Crystal, Theory, Free energy of segregation to grain boundaries [eV]
H in W at 600 K, ML-r²SCAN, -1.42
solid solution of barium in copper at a temperature of 750 K, ML-r²SCAN, -2.28